Estimates, from a fitted model

# ML-estimated heat conductivity [W/m·K]; ML-estimated linear thermal expansion coefficient [ppm/°C]; ML-estimated elastic modulus E [GPa]
Zr<sub>1.008</sub>Ce<sub>0.112</sub>Ir<sub>0.98</sub>Sn<sub>0.9</sub>, 2.67 8.8 174
BiSbSe<sub>2</sub>O, 0.98 16.1 62
AgIn<sub>5</sub>O<sub>8</sub>, 6.6 8.4 137
Hg<sub>0.03</sub>Zn<sub>0.97</sub>Te, 5.6 8.0 60
Na<sub>7</sub>HoP<sub>2</sub>F<sub>20</sub>, 1.43 26.2 36.6
Bi6S2O15, 1.20 12.3 71
NaO6Te2Y, 1.44 17.0 61
Co<sub>3</sub>Te<sub>2</sub>, 5.8 15.3 80